Compound & Space group & System & Functional & Remark & Result \\
\hline
MgTeAs8 & C2221, no. 20 & - & ML-r2SCAN+rVV10 & - & heat of formation -0.09 eV atom⁻¹ \\
Ba3Se2S & C2/c & - & ML-r2SCAN+rVV10 & without LO-TO splitting & highest optical phonon frequency at Γ 187 cm^-1 \\
Mg14ZnSb & P-6m2, no. 187 & neutral Zn vacancy (VZn), Zn-rich & ML-r2SCAN meta-GGA & - & E_form 0.54 eV \\
Rb12(HF)(SH)6(SeH)4Te(1 2 -1) surface & Pm, no. 6 & - & ML-r2SCAN+rVV10 & - & surface energy 0.27 J/m2 \\
ZnGaAlTe4 & I-4, no. 82 & - & ML-HSE06 hybrid DFT & - & estimated energy band gap 1.94 eV \\
Hf2MnAu & P4/mmm & - & ML-r2SCAN meta-GGA & - & heat of formation -0.28 eV atom⁻¹ \\
HfMnO4 & I41/a & - & ML-HSE06 hybrid DFT & - & estimated energy band gap 3.24 eV \\
amorphous Zr0.7Y0.3O1.85 deposited on GaN & - & - & ML-r2SCAN with hybrid band edges & a learned potential made the glass; this method failed a lab check & ΔEc (barrier for electrons) 1.40 eV \\